These calculated values have been blurred a little, so none is exact

Formula & System & Theory & Charge-neutral pair binding energy [eV] \\
\hline
monoclinic HfO2 & Sc_Hf substitutional defect next to N occupying one O site & approximate HSE06 & 1.58 \\